Estimated by a model fitted to DFT

- orthorhombic Sr<sub>3</sub>Sn<sub>2</sub>O<sub>7</sub>(100) on top of rhombohedral NaInSe<sub>2</sub>(10-14): ML-r²SCAN+rVV10 work of separation (WoS) 1 J m⁻²